Machine-learning estimates, not calculations

With ML-estimated r2SCAN+rVV10, we obtain for Fm-3m Ni(111) on Cmcm HfGe2(021) an ideal work of separation (W<sub>sep</sub>) of 3 J/m2.

With ML-estimated r2SCAN+rVV10, we obtain for hexagonal LaZn<sub>5</sub>(11-21) covered by δ-NbN(100) an ideal work of separation (W<sub>sep</sub>) of 1.72 J/m2.

Calculations on NaTl-type LiGa(111) covered by tetragonal WSi<sub>2</sub>(001) with ML-estimated r2SCAN+rVV10 yield an ideal work of separation (W<sub>sep</sub>) of 1.9 J/m2.

Calculations on aragonite-type LaBO<sub>3</sub>(101) covered by monoclinic Ni<sub>3</sub>Sn<sub>4</sub>(100) with ML-estimated r2SCAN+rVV10 (remark: this method failed a lab check: work of separation) yield an ideal work of separation (W<sub>sep</sub>) of 0.96 J/m2.

With ML-estimated r2SCAN+rVV10, we obtain for tetragonal SnO<sub>2</sub>(101) covered by hexagonal ScB<sub>2</sub>(0001) (remark: this method failed a lab check: work of separation) an ideal work of separation (W<sub>sep</sub>) of 5.8 J/m2.

Calculations on hcp Lu(0001) covered by C15 PrMg<sub>2</sub>(111) with ML-estimated r2SCAN+rVV10 yield an ideal work of separation (W<sub>sep</sub>) of 2.15 J/m2.

With ML-estimated r2SCAN+rVV10, we obtain for P63/mmc V2GaC(0001) on F-43m DyNiSb(110) (remark: this method failed a lab check: work of separation) an ideal work of separation (W<sub>sep</sub>) of 3.2 J/m2.

With ML-estimated r2SCAN+rVV10, we obtain for cubic BaF<sub>2</sub>(110) covered by tetragonal Ta<sub>3</sub>B<sub>2</sub>(100) (remark: this method failed a lab check: work of separation) an ideal work of separation (W<sub>sep</sub>) of 1.14 J/m2.

With ML-estimated r2SCAN+rVV10, we obtain for Fm-3m VH2(110) on P63/mmc Co(0001) an ideal work of separation (W<sub>sep</sub>) of 3.58 J/m2.

Calculations on P63/mmc MnSb(10-10) on Fm-3m ZrO2(110) with ML-estimated r2SCAN+rVV10 (remark: this method failed a lab check: work of separation) yield an ideal work of separation (W<sub>sep</sub>) of 0.7 J/m2.

Calculations on α-Ti<sub>3</sub>SiC<sub>2</sub>(0001) covered by cubic MgPd(111) with ML-estimated r2SCAN+rVV10 yield an ideal work of separation (W<sub>sep</sub>) of 3.48 J/m2.

Calculations on hexagonal Pd<sub>2</sub>Si(10-10) covered by hcp Lu(10-11) with ML-estimated r2SCAN+rVV10 yield an ideal work of separation (W<sub>sep</sub>) of 3.9 J/m2.

With ML-estimated r2SCAN+rVV10, we obtain for monoclinic Bi<sub>2</sub>O<sub>3</sub>(010) covered by trigonal Ta<sub>2</sub>C(01-11) (remark: this method failed a lab check: work of separation) an ideal work of separation (W<sub>sep</sub>) of 1.56 J/m2.

With ML-estimated r2SCAN+rVV10, we obtain for cubic LaZn(110) covered by cubic Sc<sub>3</sub>InN(110) an ideal work of separation (W<sub>sep</sub>) of 2.27 J/m2.

Calculations on tetragonal FeNi(101) covered by cubic LaSn<sub>3</sub>(111) with ML-estimated r2SCAN+rVV10 yield an ideal work of separation (W<sub>sep</sub>) of 2.76 J/m2.

With ML-estimated r2SCAN+rVV10, we obtain for trigonal HfTe<sub>2</sub>(0001) covered by cubic ScPt<sub>3</sub>(100) an ideal work of separation (W<sub>sep</sub>) of 1.42 J/m2.

Calculations on tetragonal LaOBr(001) covered by tetragonal AgIn<sub>5</sub>Se<sub>8</sub>(001) with ML-estimated r2SCAN+rVV10 yield an ideal work of separation (W<sub>sep</sub>) of 0.36 J/m2.

Calculations on I4/mmm WSi2(001) on I4/mcm V5Si3(100) with ML-estimated r2SCAN+rVV10 yield an ideal work of separation (W<sub>sep</sub>) of 4.94 J/m2.

Calculations on orthorhombic Ir<sub>2</sub>Si(100) covered by hexagonal Zr(0001) with ML-estimated r2SCAN+rVV10 yield an ideal work of separation (W<sub>sep</sub>) of 5.81 J/m2.

With ML-estimated r2SCAN+rVV10, we obtain for I4/mmm Pa(110) on P63/mmc Ru(10-10) an ideal work of separation (W<sub>sep</sub>) of 5.91 J/m2.

With ML-estimated r2SCAN+rVV10, we obtain for hexagonal Re(10-10) covered by hexagonal Nb<sub>3</sub>Se<sub>4</sub>(11-20) an ideal work of separation (W<sub>sep</sub>) of 2.06 J/m2.

Calculations on hexagonal Cr<sub>2</sub>AlC(0001) covered by orthorhombic Pd<sub>2</sub>B(101) with ML-estimated r2SCAN+rVV10 yield an ideal work of separation (W<sub>sep</sub>) of 4.53 J/m2.

With ML-estimated r2SCAN+rVV10, we obtain for tetragonal LaCuOS(101) covered by orthorhombic SrCaSi(101) an ideal work of separation (W<sub>sep</sub>) of 1.23 J/m2.

Calculations on cubic NiMnSb(100) covered by tetragonal Ta<sub>4</sub>N<sub>5</sub>(001) with ML-estimated r2SCAN+rVV10 yield an ideal work of separation (W<sub>sep</sub>) of 2.51 J/m2.